At the ML-r²SCAN level, Sc$_5$ZrO$_6$ (space group C2/m) shows a resistivity at 300 K of 41.4 μΩ cm.
At the ML-PBEsol+SOC level, LaGe$_5$ (space group P6/mmm) shows a resistivity at 300 K of 28.1 μΩ cm.